formula	symmetry	case	method	remark	E(1+/0) - E$_{VBM}$ [eV]
MgCdSn$_2$As$_4$	Cm	missing As atom (VAs)	ML-DFT-HSE06	further charges may be stable	0.4
Sr2V2O7	C2/m	F on O's site	ML-r2SCAN with HSE06 band edges	further charges may be stable	3.3
ZnTe	P3221	Ti on Zn's site	ML-DD-RSH-CAM	further charges may be stable	0.7
HgCo$_2$Te$_3$	Cmc2$_1$	interstitial Te (Te$_{\mathrm{i}}$)	ML-DFT-HSE06	further charges may be stable	0.3
MgTiWO$_6$	R3	interstitial O (O$_{\mathrm{i}}$)	ML-r2SCAN with HSE06 band edges	further charges may be stable	1.6
Cd2ZnSe3	Imm2	In on Cd's site	ML-DD-RSH-CAM	further charges may be stable	2.3
palladium diphosphide	C2/c	P-site Si (SiP)	ML-DFT-HSE06	further charges may be stable	0.1
zinc gallium sulfide	I$\bar{4}$2d	S-site Cl (ClS)	ML-r2SCAN+rVV10 with HSE06 band edges	further charges may be stable	2.9
Al$_{11}$O$_{15}$N	P1	N-site Sb (SbN)	ML-r2SCAN with HSE06 band edges	further charges may be stable	3.4
strontium trisulfide	P$\bar{4}$2$_1$m	S-site Cl (ClS)	ML-DFT-HSE06	further charges may be stable	0.7
magnesium silicon diphosphide	I$\bar{4}$2d	Mg-site Lu (LuMg)	ML-DFT-HSE06	further charges may be stable	1.9
BaS3	P-421m	N on S's site	ML-r2SCAN+rVV10 with HSE06 band edges	further charges may be stable	0.5